Machine-learning estimates, not calculations

{"compound": "I4/mcm Ni2B(101) on F-43m AlAs(111)A", "method": "estimated r²SCAN+rVV10", "remark": "this method failed a lab check: work of separation", "interface separation energy [J/m^2]": 2.26}
{"compound": "scheelite-type SrMoO₄(001) covered by Ce(111)", "method": "estimated r²SCAN+rVV10", "remark": "this method failed a lab check: a work of adhesion's change between two substrates", "work of interfacial separation per unit area [J/m^2]": 1.53}
{"compound": "rhombohedral Bi(0001)/hexagonal CdSe(0001)A stack", "method": "estimated r²SCAN+rVV10", "remark": "this method failed a lab check: work of separation", "interface separation energy [J/m^2]": 0.37}
{"compound": "Pm-3n Nb3Sn(100) on P6/mmm LaZn5(10-10)", "method": "estimated r²SCAN+rVV10", "interface separation energy [J/m^2]": 3.07}
{"compound": "Chevrel-phase Mo₃Te₄(101̄1)/hexagonal SrAg₅(0001) stack", "method": "estimated r²SCAN+rVV10", "interface separation energy [J/m^2]": 1.33}
{"compound": "tetragonal ZrO₂(101)/trigonal ZrS₂(0001) stack", "method": "estimated r²SCAN+rVV10", "interface separation energy [J/m^2]": 0.47}
{"compound": "cubic ZrB₁₂(100)/tetragonal ZnP₂(001) stack", "method": "estimated r²SCAN+rVV10", "remark": "this method failed a lab check: work of separation", "interface separation energy [J/m^2]": 2.32}
{"compound": "chalcopyrite CaGeN₂(110)/trigonal CaSb₂O₆(101̄2) stack", "method": "estimated r²SCAN+rVV10", "interface separation energy [J/m^2]": 1.67}
{"compound": "rhombohedral SrZrN₂(101̄4)/cubic SrN₂O₆(100) stack", "method": "estimated r²SCAN+rVV10", "interface separation energy [J/m^2]": 0.6}
{"compound": "fcc Pt(111)/orthorhombic SrSi₆N₈(100) stack", "method": "estimated r²SCAN+rVV10", "remark": "this method failed a lab check: work of separation", "interface separation energy [J/m^2]": 2.46}
{"compound": "cubic LaSn₃(110)/trigonal GeO₂(101̄1) stack", "method": "estimated r²SCAN+rVV10", "remark": "this method failed a lab check: work of separation", "interface separation energy [J/m^2]": 1.73}
{"compound": "hexagonal MgB₂(101̄0)/cubic Rb₂PtCl₆(111) stack", "method": "estimated r²SCAN+rVV10", "remark": "this method failed a lab check: work of separation", "interface separation energy [J/m^2]": 1.28}